Estimates for ideal, clean interfaces

estimated r2SCAN+rVV10 predicts that 6H silicon carbide (0001)B on a RbSmO₂(0001) (R3̄m) substrate has an interfacial work of separation of 0.76 J m⁻².
estimated r2SCAN+rVV10 gives NaRhO₂(101̄4) (R3̄m) on a neodymium oxychloride (001) (P4/nmm) substrate an interfacial work of separation of 0.56 J m⁻².
estimated r2SCAN+rVV10 gives discandium carbide (101̄0) (P3̄m1) on a Ba₂ZnBi₂(011) (Ibam) substrate (remark: this method failed a lab check: work of separation) an interfacial work of separation of 1.23 J m⁻².
estimated r2SCAN+rVV10 gives titanium trialuminide (112) (I4/mmm) on a NaHoS₂(0001) (R3̄m) substrate (remark: this method failed a lab check: work of separation) an interfacial work of separation of 0.46 J m⁻².
estimated r2SCAN+rVV10 gives gold(111) (Fm3̄m) on a Pd₃Te₂(110) (Cmcm) substrate an interfacial work of separation of 1.81 J m⁻².
estimated r2SCAN+rVV10 predicts that terbium(0001) (P6₃/mmc) on a BaPd(111) (Cmcm) substrate has an interfacial work of separation of 1.71 J m⁻².
estimated r2SCAN+rVV10 predicts that nickel disilicide (111) (Fm3̄m) on a Ta₂Ni(211) (I4/mcm) substrate has an interfacial work of separation of 4.35 J m⁻².
estimated r2SCAN+rVV10 gives Pnma Ru2Si(010) on R-3 MnTiO3(10-14) (remark: this method failed a lab check: work of separation) an interfacial work of separation of 1.61 J m⁻².
estimated r2SCAN+rVV10 gives hafnium diboride (0001) (P6/mmm) on a diiridium phosphide (110) (Fm3̄m) substrate an interfacial work of separation of 5.64 J m⁻².
estimated r2SCAN+rVV10 predicts that silica(001) (I4̄2d) on a zinc thioaluminate (100) (Fd3̄m) substrate has an interfacial work of separation of 2.07 J m⁻².
estimated r2SCAN+rVV10 predicts that copper diselenide (001) (Pnnm) on a Ti₂GaC(0001) (P6₃/mmc) substrate has an interfacial work of separation of 4.25 J m⁻².
estimated r2SCAN+rVV10 predicts that Zr₃O(0001) (R3̄c) on a trimolybdenum silicide (110) (Pm3̄n) substrate has an interfacial work of separation of 4.41 J m⁻².